# Predictions of a model fitted to DFT for known or invented materials (not simulated directly)

crystal, symmetry, method, result
hexagonal Li2Co12Ni7, P-6, ML-r²SCAN, second-order elastic constant C44 76.9 GPa
monoclinic Ba4Mg3Ga2, C2/m, ML-r²SCAN, L* 78.2